Q: What does ML-r2SCAN give for Co4 Fe6 Si2 Sn1 W3 in Pc?
A: The predicted band gap is 0.00 eV.

Task: estimate the ML-r²SCAN+rVV10 result for Ge2 Mg1 S2 in P$\bar{3}$m1 (remark: without LO-TO splitting).
Answer: top optical phonon 370 cm-1